Machine-learning estimates for materials that may not exist (not first-principles results)

When Sr₆MgZn [I4/mmm, No. 139] is calculated with ML-DFT (r2SCAN), the interband contribution to ε_2 at 0.75 eV is 32.2. When Ca₃Ga₂Si₂ [C2/m, No. 12] is calculated with ML-DFT (r2SCAN), the interband contribution to ε_2 at 0.75 eV is 11.2. When CeGeOS₂ [P4/nmm, No. 129] is calculated with ML-DFT (r2SCAN), the interband contribution to ε_2 at 0.75 eV is 8.2. We ran ML-DFT (r2SCAN) on TiPb3 [F-43m] and found that its interband contribution to ε_2 at 0.75 eV is 66. When Y₂InGaGe [Pmc2₁, No. 26] is calculated with ML-DFT (r2SCAN), the interband contribution to ε_2 at 0.75 eV is 33.1. We ran ML-DFT (r2SCAN) on Pd₅Al₅B₂ [P6/mmm, No. 191] and found that its interband contribution to ε_2 at 0.75 eV is 36.5. When TiNb₄Rh [F-43m, No. 216] is calculated with ML-DFT (r2SCAN), the interband contribution to ε_2 at 0.75 eV is 84. We ran ML-DFT (r2SCAN) on Ti2AuFePt2Sn2 [P-4m2] and found that its interband contribution to ε_2 at 0.75 eV is 37.6. We ran ML-r²SCAN+rVV10 on BaBi₃ [R32, No. 155] and found that its interband contribution to ε_2 at 0.75 eV is 28.0. We ran ML-r²SCAN+rVV10 on Ba₂PdP [R3m, No. 160] and found that its interband contribution to ε_2 at 0.75 eV is 10.0. We ran ML-DFT (r2SCAN) on ZnGa₆Al [Amm2, No. 38] and found that its interband contribution to ε_2 at 0.75 eV is 85. We ran ML-DFT (r2SCAN) on Ba₂RhAl₃ [P6₃/mmc, No. 194] and found that its interband contribution to ε_2 at 0.75 eV is 31.7. We ran ML-DFT (r2SCAN) on Nb₄TaN₂S [P-6m2, No. 187] and found that its interband contribution to ε_2 at 0.75 eV is 59. When Ru3ZnAl5 [Fdd2] is calculated with ML-DFT (r2SCAN), the interband contribution to ε_2 at 0.75 eV is 14.5. We ran ML-DFT (r2SCAN) on Ti₂Pr₅ [P4/mbm, No. 127] and found that its interband contribution to ε_2 at 0.75 eV is 61. We ran ML-DFT (r2SCAN) on Mg5Ga2Sn5 [C2/m] and found that its interband contribution to ε_2 at 0.75 eV is 89.